* non-crystalline Hf–Ta–Y–Si–O (18.4 at.% Hf, 9 at.% Ta, 2.9 at.% Y, 1.9 at.% Si and 67.7 at.% O): ML-r2SCAN+rVV10 (remark: a learned potential made the glass) Young's modulus of elasticity 124 GPa
* non-crystalline Mg–Ta–Ga–Hf–O (11 at.% Mg, 9.2 at.% Ta, 8.1 at.% Ga, 8.5 at.% Hf and 63.2 at.% O): ML-r2SCAN+rVV10 (remark: a learned potential made the glass) Young's modulus of elasticity 119 GPa